1L-WSi$_2$N$_4$ supported on Co(0001) was studied in ML-r2SCAN+rVV10 with HSE06 band edges (remark: this method failed a lab check), where its electron barrier equals 1.01 eV. Within ML-r2SCAN+rVV10 with HSE06 band edges, 1L-HfS$_2$ supported on IrTe$_2$ (remark: this method failed a lab check) is found to have an electron barrier of 0.31 eV. Within ML-r2SCAN+rVV10 with HSE06 band edges, 1L-ZrNCl supported on ZrC(100) (remark: this method failed a lab check) is found to have an electron barrier of 0.05 eV. Within ML-r2SCAN+rVV10 with HSE06 band edges, 1L-GaTe supported on Ag(110) (remark: this method failed a lab check) is found to have an electron barrier of 0.39 eV. Within ML-r2SCAN+rVV10 with HSE06 band edges, 1L-HfSe$_2$ supported on Pd(110) (remark: this method failed a lab check) is found to have an electron barrier of 0.40 eV. Within ML-r2SCAN+rVV10 with HSE06 band edges, monolayer BiOCl on Mo(111) (remark: this method failed a lab check) is found to have an electron barrier of -0.55 eV. 1L-MoSSe (S side down) supported on HfSiS was studied in ML-r2SCAN+rVV10 with HSE06 band edges (remark: this method failed a lab check), where its electron barrier equals 0.48 eV. 1L-PtSe$_2$ supported on CuZn(110) was studied in ML-r2SCAN+rVV10 with HSE06 band edges (remark: this method failed a lab check), where its electron barrier equals 0.89 eV. Within ML-r2SCAN+rVV10 with HSE06 band edges, monolayer MoTe2 on IrO2(110) (remark: this method failed a lab check) is found to have an electron barrier of 1.27 eV. monolayer Bi2Se3 on Pd(100) was studied in ML-r2SCAN+rVV10 with HSE06 band edges (remark: this method failed a lab check), where its electron barrier equals -0.47 eV. Within ML-r2SCAN+rVV10 with HSE06 band edges, 1L-SnSe$_2$ supported on Ta(110) (remark: this method failed a lab check) is found to have an electron barrier of 0.61 eV. 1L-BiOBr supported on Re(0001) was studied in ML-r2SCAN+rVV10 with HSE06 band edges (remark: this method failed a lab check), where its electron barrier equals -0.53 eV.